Note: every value here is a machine-learned estimate of the named method's result; none was calculated or measured. Some random noise has been added.

Checked the ML-estimated DFT-HSE06 binding energy (positive if they attract) (between neutral defects) for a substitutional beryllium impurity paired with a zinc interstitial in diamond-cubic germanium (Fd-3m) and got 1.72 eV.
When the defect in Si made by adding the Pd_i defect to a vacant site bordered by one Sb in substitutional positions is treated with ML-estimated DFT-HSE06, the incremental binding energy (separate cluster and interstitial minus the combined complex, all neutral) is 4.0 eV.
ML-estimated DFT-r2SCAN puts the best-site segregation energy for Pd at an interstitial site at the boundary between Ge (110) and a film of TiSi (remark: an idealized interface) at about -1.9 eV.
We consider a gold interstitial defect adjacent to nitrogen-site silicon in wurtzite gallium nitride, for which the ML-estimated DFT-HSE06 pair binding energy (neutral defects, energy cost of separating the pair) is 1.4 eV.
For the binding energy E_b for neutral pair from neutral constituents (positive if bound) of P on Si's site next to interstitial Ni in zinc-blende SiGe (F-43m, an ordered alloy), ML-estimated DFT-HSE06 yields about 0.3 eV.
System: the complex formed by an Al interstitial and Al at the Hf position (Al_i–Al_Hf) in m-hafnium oxide; functional: ML-estimated DFT-HSE06; binding energy for neutral pair from neutral constituents (positive if bound): about 5.99 eV.
If you need the segregation energy (final minus initial energy as the dopant leaves the semiconductor interior for the best interface site) for an interface between YPb2 and Si (111) containing a substitutional In atom (remark: an idealized interface), ML-estimated DFT-r2SCAN gives -1.02 eV.
In the case of the lithium-tantalum pair (Li_i–Ta_i) in anatase TiO2, the binding energy of the complex (neutral pair from neutral constituents, isolated defects minus complex) from ML-estimated DFT-HSE06 is about -0.26 eV.
Within ML-estimated DFT-r2SCAN, the dopant segregation energy for the Sr/SiGe (100) interface with substitutional S (remark: an idealized interface) comes to -4.7 eV.
Density functional theory with ML-estimated DFT-HSE06 puts the binding energy (positive if they attract) (between neutral defects) for Re on Ge's site next to interstitial O in diamond-cubic Ge (Fd-3m) at 1.0 eV.
Turning to a complex of interstitial Nb and interstitial Ag in rutile titania (No. 136), the ML-estimated DFT-HSE06 binding energy of the complex for neutral pair from neutral constituents (positive = bound) amounts to -0.5 eV.
This section concerns the complex formed by substitutional oxygen on the phosphorus site and tungsten in an interstitial position in ZB indium phosphide, whose E_bind (neutral defects, isolated defects minus complex) in ML-estimated DFT-HSE06 is about 1.3 eV.
For the Sc(i)–Nb(i) complex in B4 zinc oxide, we find the ML-estimated DFT-HSE06 complex binding energy (positive means attraction) for neutral defects to be 0.1 eV.
